Estimates only: a machine-learned model predicted what each named method would give, and no value below is a calculation or measurement. Some random noise has been added.

With the surrogate r2SCAN functional, the interfacial segregation energy for C on a host lattice site at the interface between RhGe and Si(001) (remark: an idealized interface) works out to -0.39 eV.
Note that the surrogate r2SCAN interfacial segregation energy (energy at the preferred interface site, taking the semiconductor interior as zero) for Sn on the Si sublattice at an interface site in the NiAs2/Si(001) stack (remark: an idealized interface) is about -0.2 eV.
Using surrogate r2SCAN, we find that the interfacial dopant segregation energy for Mg on the Ge sublattice at the interface of Ge(111) with an overlayer of WGe2 (remark: an idealized interface) is about -1.5 eV.
The short answer is that the surrogate r2SCAN segregation energy (final minus initial energy as the dopant leaves the semiconductor interior for the best interface site) for Sn on the Si sublattice at the junction of TiSb and Si(001) (remark: an idealized interface) is -0.61 eV.
[surrogate r2SCAN] The segregation energy (dopant energy at the best interface site minus that inside the semiconductor) for the W interstitial at the interface that Si(001) forms with ScAs (remark: an idealized interface) is -1.70 eV.
